Nb3PtBe4 in Pmmm
functional: ML-r2SCAN meta-GGA
reflectance (λ = 633 nm): 59.3 %

Ce2GaCoSiNi in P3
functional: ML-r2SCAN meta-GGA
reflectance (λ = 633 nm): 53.6 %